Estimates for ideal, clean interfaces

| crystal | theory | remark | work of separation [J/m²] |
|---|---|---|---|
| hexagonal WN (10-12) on a trigonal ZrTe2 (0001) substrate | ML-r²SCAN+rVV10 | - | 1.4 |
| tetragonal Co2B (101) on a rhombohedral RbTmS2 (10-11) substrate | ML-r²SCAN+rVV10 | this method failed a lab check: work of separation | 1.1 |
| rock-salt MgO (100) on a tetragonal InGaP2 (100) [zincblende (110)] substrate | ML-r²SCAN+rVV10 | - | 0.4 |
| R-3c TeO3(01-12) on Pnma YAlO3(100) | ML-r²SCAN+rVV10 | - | 2.8 |
| cubic ScNiBi (110) on a hexagonal BeO (11-20) substrate | ML-r²SCAN+rVV10 | - | 0.5 |
| hexagonal TaSi2 (10-10) on a cubic Ir (110) substrate | ML-r²SCAN+rVV10 | - | 5.7 |
| I4/mmm ZrH2(112) on Cmcm VB(111) | ML-r²SCAN+rVV10 | - | 3.1 |
| orthorhombic YGe (111) on an orthorhombic PtGe2 (010) substrate | ML-r²SCAN+rVV10 | - | 2 |
| hexagonal ZrB2 (10-11) on a cubic Laves phase ZrW2 (110) substrate | ML-r²SCAN+rVV10 | - | 4.7 |
| tetragonal MoO2 (001) on a tetragonal MnAl (001) substrate | ML-r²SCAN+rVV10 | - | 2.8 |
| Fddd TiSi2(010) on C2/m In2Ge2O7(010) | ML-r²SCAN+rVV10 | this method failed a lab check: work of separation | 2.1 |
| cubic Li3Sb (100) on a tetragonal K2MgH4 (001) substrate | ML-r²SCAN+rVV10 | - | 0.4 |
| SiC (111)B [F-43m] on a trigonal HfS2 (0001) substrate | ML-r²SCAN+rVV10 | - | 0.6 |
| hcp Lu (10-11) on a fcc Co (100) substrate | ML-r²SCAN+rVV10 | - | 3.8 |
| I4/mmm Pa(110) on P63/mmc MoSe2(0001) | ML-r²SCAN+rVV10 | this method failed a lab check: work of separation | 1.8 |
| tetragonal FePd (101) on an orthorhombic Cu3Sn (001) substrate | ML-r²SCAN+rVV10 | - | 2.5 |
| Pm-3m FeCo(110) on R-3m RbSmSe2(10-14) | ML-r²SCAN+rVV10 | this method failed a lab check: work of separation | 1.4 |
| Pt (111) on top of X1 oxyorthosilicate-structured La2SiO5 (−101) | ML-r²SCAN+rVV10 | this method failed a lab check: a work of adhesion's change between two substrates | 1.2 |
| cubic LaPb3 (110) on a tetragonal CuInS2 (110) substrate | ML-r²SCAN+rVV10 | this method failed a lab check: work of separation | 1.2 |
| α-Ta (110) on a tetragonal TaMoN (001) substrate | ML-r²SCAN+rVV10 | - | 3.1 |
| fluorite-type PrH2 (110) on a hexagonal Nb3S4 (10-10) substrate | ML-r²SCAN+rVV10 | - | 1.6 |
| half-Heusler ZrCoBi (100) on a cubic MgRh2O4 (100) substrate | ML-r²SCAN+rVV10 | - | 3.9 |
| Pm-3m Sr3BiN(110) on Ima2 Ca2Al2O5(010) | ML-r²SCAN+rVV10 | - | 1.2 |
| hexagonal HfB2 (10-11) on a tetragonal ZnF2 (110) substrate | ML-r²SCAN+rVV10 | this method failed a lab check: work of separation | 1.4 |
| orthorhombic PtGe2 (110) on a L12 ScRh3 (100) substrate | ML-r²SCAN+rVV10 | - | 3.9 |
| orthorhombic SrCaSn (100) on a cubic Li2S (111) substrate | ML-r²SCAN+rVV10 | - | 0.6 |
| C15 LuIr2 (111) on a trigonal MgBr2 (0001) substrate | ML-r²SCAN+rVV10 | this method failed a lab check: work of separation | 0.6 |
| Bi (0001) on top of TiAl-terminated antiperovskite-structured Ti3AlC (111) | ML-r²SCAN+rVV10 | this method has passed no lab check, and failed one on pairs that react | 1.5 |
| P213 CoSi(110) on Pnma Ni2Si(001) | ML-r²SCAN+rVV10 | - | 3.5 |
| hexagonal Co (0001) on a hexagonal LaSeF (10-12) substrate | ML-r²SCAN+rVV10 | this method failed a lab check: work of separation | 1.8 |
| rutile RuO2 (110) on a hexagonal Li3P (0001) substrate | ML-r²SCAN+rVV10 | this method failed a lab check: work of separation | 1.3 |
| hexagonal WC (10-10) on an orthorhombic CaZrO3 (010) substrate | ML-r²SCAN+rVV10 | this method failed a lab check: work of separation | 1.4 |